1. Ca₃ScGa₄ (P4/mmm), pair of Ca_Sc and Sc_Ca antisite defects, charge: 0: ML-r2SCAN meta-GGA energy to exchange two nearby atoms 0.28 eV
2. LaY2Zr6Ru9 (P21/c): ML-r2SCAN meta-GGA estimated band gap 0.00 eV
3. Ag₂ZnGeTeS₃ (P1): ML-HSE06 hybrid DFT estimated band gap 1.70 eV
4. Pr31SbSe32S16 (Cm): ML-HSEsol energy of formation -2.16 eV/atom